1. monoclinic Cs$_{5}$In$_{2}$RuI$_{6}$Br$_{6}$ in No. 12: ML-r2SCAN+rVV10 hole mass 3.6 m_e
2. monoclinic Y$_{5}$Tc$_{2}$Cl$_{12}$ in No. 12: ML-DFT (r2SCAN) hole mass 4.9 m_e
3. Li2SrCl4 in I-4: ML-DFT (r2SCAN) hole mass 3.4 m_e
4. rhombohedral ErPaGe$_{2}$Te$_{4}$Se$_{5}$S in No. 160: ML-r2SCAN+rVV10 hole mass 0.65 m_e
5. Ca2La3As3O14 in R-3m: ML-DFT (r2SCAN) hole mass 2.57 m_e
6. Hg3SiSe2F6 in P-3m1: ML-r2SCAN+rVV10 hole mass 3.00 m_e
7. monoclinic TiGaFeNi$_{3}$O$_{8}$ in No. 5: ML-r2SCAN+U hole mass 3.7 m_e
8. Ni9SbRuO15 in I-4: ML-r2SCAN+U hole mass 4.6 m_e
9. orthorhombic Ca$_{7}$SiN$_{6}$ in No. 60: ML-DFT (r2SCAN) hole mass 4.9 m_e
10. triclinic C$_{19}$H$_{15}$NO$_{2}$Tc in No. 2: ML-r2SCAN+rVV10 hole mass 19.2 m_e
11. trigonal Li$_{2}$HfBr$_{6}$ in No. 162: ML-r2SCAN+rVV10 hole mass 1.46 m_e
12. orthorhombic Na$_{4}$BeCdGe$_{2}$P$_{4}$ in No. 59: ML-r2SCAN+rVV10 hole mass 0.53 m_e